compound; symmetry; functional; clamped-ion permittivity ε∞ computed with the r2SCAN functional
KSn4(PO4)3; R3c; ML-r2SCAN; 3.22